A fitted model's guesses for possibly hypothetical materials (not calculations):

Task: estimate the ML-DFT (r2SCAN) result for Y2Ir3NiGe4 in P-4m2.
Answer: Young's modulus 121 GPa

Q: What does ML-DFT (r2SCAN) give for Ba5Au4In in P4/mmm?
A: The hyperbolic spectral bandwidth Δ(ħω) is 0.000 eV.

Task: estimate the ML-DFT (r2SCAN) result for GaNbIrPd in Pmmm, orthorhombic.
Answer: visible transmittance T_vis at a film thickness of 10 nm 19.4 %

Task: estimate the ML-DFT (r2SCAN) result for Y2W3Si4 in Pnma, orthorhombic.
Answer: cohesive energy per atom with spin-orbit coupling (SOC) 6.06 eV per atom

Task: estimate the ML-DFT (r2SCAN) result for Zr2Nb3 in P4/m, tetragonal.
Answer: v_F,rms 3.38 ×10⁵ m/s

Task: estimate the ML-DFT (r2SCAN) result for K10Hf3Zr3N10O2 in P-1.
Answer: mean atomic volume 19.9 Å³ per atom

Task: estimate the ML-DFT (r2SCAN) result for IrTa8Si16Sb32 in Amm2, orthorhombic.
Answer: lowest energy among non-FM spin configurations, referenced to FM -1 meV per magnetic atom

Q: What does ML-r²SCAN+rVV10 give for RbKMg2Bi2 in P4mm, tetragonal?
A: The cohesive energy is 2.35 eV per atom.